We used a machine-learned model to estimate what the named method would give for every value below; these are not calculations or measurements. Some random noise has been added.

Entry for an extra Ni atom between lattice sites at the interface that Si(001) forms with amorphous Al2O3 (remark: an idealized interface; a learned potential made the glass): estimated r2SCAN dopant segregation energy (best interface site relative to the semiconductor interior, negative if the interface is preferred) = about 0.0 eV.
[estimated HSE06] The binding energy (energy released when two neutral defects form a neutral pair) for a single Zn atom replacing Ga and B occupying one Ga site in adjacent positions in the zinc-blende GaP lattice is about 0.1 eV.
Within estimated r2SCAN, the best-site segregation energy (interface minus semiconductor interior) for a single Pt interstitial at the junction of Hf and Si(110) (remark: an idealized interface) comes to -3.0 eV.
In this work, the work of separation after relaxation for Cu(001) on baddeleyite-type ZrO2(-111) with 0.71 ML of B between them (remark: not checked against measurements) at the estimated r2SCAN level is 1.2 J/m2.
Based on estimated HSE06, the binding energy (energy released when two neutral defects form a neutral pair) for S on the Si sublattice as a nearest neighbour of B at an interstitial site in SiGe, ordered as zinc blende (the real alloy is random) is estimated at 2.39 eV.
For the interface segregation energy (referenced to the dopant inside the semiconductor, negative if the best interface site attracts it) of the Zn interstitial placed at the VGe2-on-Si(110) interface (remark: an idealized interface), estimated r2SCAN yields about -2.0 eV.
What does estimated HSE06 give for the pair binding energy (energy of the isolated neutral defects minus that of the neutral pair) of an extra Mn atom between lattice sites paired with the Al_Ge substitutional defect at nearest-neighbour distance in SiGe? about 1.46 eV.
The relaxed interfacial work of separation that estimated r2SCAN+rVV10 assigns to the interface between TiN(001) and polar orthorhombic hafnia-type ZrO2(100) containing Cl at an areal density of 3.1 nm^-2 (remark: this method failed a lab check: a work of adhesion's change between two substrates) is 0.8 J/m².
As for a pair of adjacent defects in θ-Al2O3 comprising an extra Zr atom between lattice sites and an interstitial Pd atom (remark: all defects neutral), the pairwise binding energy with estimated HSE06 comes out at 2.6 eV.
As for the Cu interstitial at the boundary between Si(001) and a film of amorphous SiO2 (remark: an idealized interface; a learned potential made the glass), the dopant segregation energy (best interface site relative to the semiconductor interior, negative if the interface is preferred) with estimated r2SCAN comes out at about -0.01 eV.
For a defect pair in Ge (Fd-3m) with one Ag atom in place of a host Ge atom next to an extra vanadium atom between lattice sites, the estimated HSE06 pair stabilization energy (energy saved by combining two neutral defects into a neutral complex) is 2.1 eV.
